Machine-learning estimates, not calculations

ML-estimated HSE06 hybrid DFT gives a C–Cu defect pair (C_O–Cu_i) in MgO (remark: shallow levels aren't counted) a transition level above valence band (+5/+4) of 0.92 eV.

estimated HSE06 hybrid DFT gives a Na–Re defect pair (NaAl–ReAl) in AlN a binding energy (positive if they attract) (Na_Al(-1) + Re_Al(+2) → Na_Al–Re_Al(+1)) of 2.06 eV.